Formula	Space group	Theory	Unscreened plasma energy of the conduction electrons [eV]
YZn2Ga2	I4/mmm	ML-r²SCAN	5.14
Cu₃Sr	No. 221	ML-r²SCAN	5.82